Machine-learning estimates, not calculations

Crystal & Symmetry & Case & Functional & Result \\
\hline
cubic BN & - & nearest-neighbor Hf$_\text{B}$–V$_\text{N}$ pair & ML-HSE & complex binding energy for (Hf$_\text{B}$–V$_\text{N}$)$^{-}$ formed from Hf$_\text{B}^{0}$ + V$_\text{N}^{-}$ (positive means attraction) 5.79 eV \\
polar orthorhombic HfO$_{2}$ & Pca2$_{1}$ & vacancy-mediated iodine diffusion on the oxygen sublattice, singly positive & ML-estimated HSE & migration barrier 3.1 eV \\